| Formula | Symmetry | System | Functional | Remark | Result |
|---|---|---|---|---|---|
| (001) BrLaO surface | P4/nmm | from the bulk band edges | ML-hybrid DFT (HSE06) | - | ionization energy 7.9 eV |
| amorphous Hf0.5B0.5O1.5N0.17 on GaN | - | - | ML-r2SCAN with hybrid band edges | a learned potential made the glass; this method failed a lab check | electron barrier 2.6 eV |
| (0001) Ba2FeO6Sb surface | R-3 | from the bulk band edges | ML-DFT (r2SCAN) | - | ionization energy 4.1 eV |
| (010) Br9Cs3Tb2 surface | C2/m | from the bulk band edges | ML-r2SCAN+rVV10 | 4f levels left out | ionization energy 6.7 eV |
| Ag2NbN2F | Pmmn | - | ML-hybrid DFT (HSE06) | - | estimated band gap 1.5 eV |
| fcc Cu | - | dilute-limit Cr incorporation | ML-DFT (r2SCAN) | - | heat of solution from its element 0.6 eV |
| CdInNaSe4Sr | Pc | - | ML-DFT (r2SCAN) | without LO-TO splitting | highest zone-center phonon 233 cm⁻¹ |
| glassy Al0.68Si0.16W0.16O1.82 | - | - | ML-r2SCAN+rVV10 | a learned potential made the glass | density 3.8 g/cm³ |